## KNaGeBi4O9 (Pna21)
ML-B3LYP results
estimated band gap: 3.94 eV

## La0.45Ti0.2Hf0.18Zr0.17O1.78 glass
ML-r²SCAN results
remark: a learned potential made the glass
total dielectric constant (electronic + ionic): 23.6

## Nb3Te4(10-10) [P63/m] grown on Ta6S(10-1) [C2/c]
ML-r2SCAN+rVV10 results
remark: this method failed a lab check
work per unit area to separate the interface into two free surfaces: 2.13 J m⁻²

## BaCu2SnSe4 (Ama2)
ML-HSE06 results
estimated band gap: 1.55 eV

## ordered Ca3Mg0.5Zn0.5 (I4/mmm)
ML-r²SCAN results
bulk resistivity at room temperature: 17.5 μΩ-cm

## BaMgGeS4 (P213)
ML-r2SCAN+rVV10 results
hole effective mass: 2.63 m_0

## ordered Ge0.125Si0.875 (R3m), Sb substituting for Ge, growth conditions giving the lowest defect formation energy
ML-r2SCAN with HSE06 band edges results
remark: further charges may be stable
ΔHf (EF = E_VBM + Eg/2): 0.79 eV

## GaAs0.75Sb0.25/In0.125Al0.875P on In0.5625Al0.4375P(001)
ML-HSE06 with spin–orbit coupling results
remark: this method failed a lab check
Ec(In0.125Al0.875P) - Ec(GaAs0.75Sb0.25): -0.18 eV

## CaCu2In2 (C2/m), (3 1 -1) facet
ML-RPBE results
hydrogen adsorption energy calculated with the RPBE functional: -0.11 eV

## Ti6Nb9Se20 (I4/mmm)
ML-r²SCAN results
estimated band gap: 0.00 eV

## YCo2GeB (I4mm), (0 0 1) facet
ML-r²SCAN results
*CO adsorption energy ΔE from r2SCAN: -1.85 eV

## amorphous Be2La2O5 on InAs
ML-r2SCAN with hybrid band edges results
remark: a learned potential made the glass; this method failed a lab check
CBO (barrier for electrons): 3.64 eV